# Properties predicted by machine learning for real and hypothetical materials (not first-principles results)

Q: What does ML-r2SCAN give for Ba3In3SbRh2 (space group P63mc)?
A: The orientation-averaged linear expansion coefficient α(300 K) is 15.8 ppm/°C.

Q: What does ML-r2SCAN, quasi-harmonic to first order give for Sr3Y21Ge3Mo12Pt (space group P-6m2)?
A: The r²SCAN orientation-averaged coefficient of linear thermal expansion at 300 K is 9.6 ppm/°C.

Task: estimate the ML-r2SCAN, quasi-harmonic to first order result for La6PdAg (space group I4/mmm).
Answer: r²SCAN orientation-averaged coefficient of linear thermal expansion at 300 K 12.0 ppm/°C

Q: What does ML-r2SCAN, quasi-harmonic to first order give for SrAuSn (space group P-62m)?
A: The r²SCAN orientation-averaged coefficient of linear thermal expansion at 300 K is 17.6 ppm/°C.

Task: estimate the ML-r2SCAN, quasi-harmonic to first order result for Sc4Ta2Ti2In3W (space group Fm-3m).
Answer: r²SCAN orientation-averaged coefficient of linear thermal expansion at 300 K 8.4 ppm/°C

Q: What does ML-r2SCAN, quasi-harmonic to first order give for Ni3Si2 (space group P-3m1)?
A: The r²SCAN orientation-averaged coefficient of linear thermal expansion at 300 K is 11.3 ppm/°C.

Task: estimate the ML-r2SCAN result for FrCu7 (space group C2/m).
Answer: orientation-averaged linear expansion coefficient α(300 K) 19.9 ppm/°C

Q: What does ML-r2SCAN give for Au8GaAl2 (space group C2/m)?
A: The orientation-averaged linear expansion coefficient α(300 K) is 17.5 ppm/°C.

Q: What does ML-r2SCAN+rVV10, quasi-harmonic to first order give for HfGe2Se6 (space group R3)?
A: The r²SCAN orientation-averaged coefficient of linear thermal expansion at 300 K is 11.6 ppm/°C.

Q: What does ML-r2SCAN give for Hf5TiVN9 (space group P-3m1)?
A: The orientation-averaged linear expansion coefficient α(300 K) is 8.3 ppm/°C.

Task: estimate the ML-r2SCAN, quasi-harmonic to first order result for TiIn2Ge (space group I4/mmm).
Answer: r²SCAN orientation-averaged coefficient of linear thermal expansion at 300 K 17.5 ppm/°C

Q: What does ML-r2SCAN+rVV10 give for Ta2AsS2 (space group P-3m1)?
A: The orientation-averaged linear expansion coefficient α(300 K) is 10.5 ppm/°C.

Q: What does ML-r2SCAN, quasi-harmonic to first order give for Sr2RhN2 (space group P-3m1)?
A: The r²SCAN orientation-averaged coefficient of linear thermal expansion at 300 K is 11.8 ppm/°C.

Q: What does ML-r2SCAN, quasi-harmonic to first order give for La2O3 (space group I-42m)?
A: The r²SCAN orientation-averaged coefficient of linear thermal expansion at 300 K is 9.5 ppm/°C.

Task: estimate the ML-r2SCAN, quasi-harmonic to first order result for FeCo5Ir6 (space group Cmmm).
Answer: r²SCAN orientation-averaged coefficient of linear thermal expansion at 300 K 8.6 ppm/°C

Q: What does ML-r2SCAN, quasi-harmonic to first order give for KH4B5C2O8 (space group P-6m2)?
A: The r²SCAN orientation-averaged coefficient of linear thermal expansion at 300 K is 12.1 ppm/°C.

Q: What does ML-r2SCAN give for Zr12In6B3Mo2N19 (space group P-3m1)?
A: The orientation-averaged linear expansion coefficient α(300 K) is 8.2 ppm/°C.

Q: What does ML-r2SCAN, quasi-harmonic to first order give for Y3CuGe3 (space group Imm2)?
A: The r²SCAN orientation-averaged coefficient of linear thermal expansion at 300 K is 11.8 ppm/°C.

Q: What does ML-r2SCAN, quasi-harmonic to first order give for KMgIrH6 (space group P3m1)?
A: The r²SCAN orientation-averaged coefficient of linear thermal expansion at 300 K is 23.2 ppm/°C.

Task: estimate the ML-r2SCAN, quasi-harmonic to first order result for La4SbTe (space group P2_1/m).
Answer: r²SCAN orientation-averaged coefficient of linear thermal expansion at 300 K 11.4 ppm/°C

Q: What does ML-r2SCAN, quasi-harmonic to first order give for Ni3Ir (space group Pm-3m)?
A: The r²SCAN orientation-averaged coefficient of linear thermal expansion at 300 K is 10.1 ppm/°C.

Q: What does ML-r2SCAN, quasi-harmonic to first order give for Si5NiMo10 (space group F-43m)?
A: The r²SCAN orientation-averaged coefficient of linear thermal expansion at 300 K is 6.3 ppm/°C.

Q: What does ML-r2SCAN+rVV10, quasi-harmonic to first order give for Ga2SbN (space group F-43m)?
A: The r²SCAN orientation-averaged coefficient of linear thermal expansion at 300 K is 7.4 ppm/°C.

Task: estimate the ML-r2SCAN+U result for TiSn4O10 (space group Cm).
Answer: orientation-averaged linear expansion coefficient α(300 K) 4.0 ppm/°C